# Machine-learning estimates (not first-principles results)

ML-r2SCAN gives a CoGa/diamond(111) Schottky contact an areal energy density of the interface of 3.21 J/m². ML-r2SCAN predicts that a NbNi$_3$/AlGaSb$_2$(001) Schottky contact has an areal energy density of the interface of 0.66 J/m². ML-r2SCAN predicts that a Ti$_2$Pd/Cd$_2$SeTe(001) Schottky contact has an areal energy density of the interface of 0.10 J/m². ML-r2SCAN predicts that a Sc$_5$Si$_3$/ZnO(0001) Schottky contact has an areal energy density of the interface of -4.62 J/m². ML-r2SCAN predicts that a VIr$_3$/Cd$_2$SeTe(001) Schottky contact has an areal energy density of the interface of 1.48 J/m². ML-r2SCAN predicts that VGe2 on AlGaSb2(001) has an areal energy density of the interface of 1.12 J/m². ML-r2SCAN gives a Hf$_5$Sn$_3$/InGaAs$_2$(001) Schottky contact an areal energy density of the interface of -0.15 J/m². ML-r2SCAN predicts that a NbSn$_2$/InGaP$_2$(001) Schottky contact has an areal energy density of the interface of 0.72 J/m². ML-r2SCAN predicts that a Ta$_2$B/InAs(001) Schottky contact has an areal energy density of the interface of 1.15 J/m². ML-r2SCAN gives a ZrAl$_3$/ZnTe(001) Schottky contact an areal energy density of the interface of 0.89 J/m². ML-r2SCAN gives Ti2AlC on F-terminated diamond(110) an areal energy density of the interface of -4.74 J/m². ML-r2SCAN gives a LaTe/Si(001) Schottky contact, with segregated Bi an areal energy density of the interface of 0.69 J/m². ML-r2SCAN gives an YH$_2$/SiGe(110) Schottky contact an areal energy density of the interface of 0.35 J/m². ML-r2SCAN predicts that a ScAs/Si(110) Schottky contact, with segregated Sb has an areal energy density of the interface of 1.11 J/m². ML-r2SCAN gives a PdTe$_2$/AlN(10-10) Schottky contact an areal energy density of the interface of 2.05 J/m². ML-r2SCAN gives a NbPtSi/CdZnTe$_2$(001) Schottky contact an areal energy density of the interface of 1.29 J/m². ML-r2SCAN predicts that a TaRh$_3$/AlGaSb$_2$(001) Schottky contact has an areal energy density of the interface of 0.38 J/m². ML-r2SCAN predicts that a WSi$_2$/InGaAs$_2$(110) Schottky contact has an areal energy density of the interface of 1.89 J/m². ML-r2SCAN predicts that Lu on GaN(0001) has an areal energy density of the interface of -4.30 J/m². ML-r2SCAN gives MoSi2 on O-terminated diamond(001) an areal energy density of the interface of -1.45 J/m². ML-r2SCAN gives a PdGe/AlAs(001) Schottky contact an areal energy density of the interface of 0.85 J/m². ML-r2SCAN gives a Pb/CdTe(110) Schottky contact an areal energy density of the interface of 0.28 J/m². ML-r2SCAN gives a RuO$_2$/ZnS(001) Schottky contact an areal energy density of the interface of 0.27 J/m². ML-r2SCAN gives a ZrGe/InAlAs$_2$(110) Schottky contact an areal energy density of the interface of 0.66 J/m².